ML-HSE06 + SOC predicts that the interface of indium phosphide with AlAs1−xSbx (x = 0.5625), (001) orientation, at the in-plane lattice constant of Hg0.5Cd0.5S (remark: this method failed a lab check) has a VBO (InP relative to AlAs0.4375Sb0.5625) of -0.50 eV.
ML-HSE06 + SOC predicts that the interface of In0.5625Al0.375Ga0.0625As with In0.25Al0.75As0.125Sb0.875, (001) orientation, at the in-plane lattice constant of In0.375Ga0.625As (remark: this method failed a lab check) has a VBO (In0.5625Al0.375Ga0.0625As relative to In0.25Al0.75As0.125Sb0.875) of -0.79 eV.